Estimates from a network trained on simulations (not simulated directly).

trigonal F$_6$MgPbPd (P$\bar{3}$1c), neutral Pb monovacancy, at the Pb-rich extreme
functional: ML-r2SCAN
formation energy: 5.34 eV